Estimates for ideal, clean interfaces

P6/mmm YSi2(10-11) on P4/mmm FePt(101) / ML-r2SCAN+rVV10 / work of separation W_sep: 2.99 J/m^2
Zr5Te4(110)/Pd2B(010) stack / ML-r2SCAN+rVV10 / work of separation W_sep: 1.76 J/m^2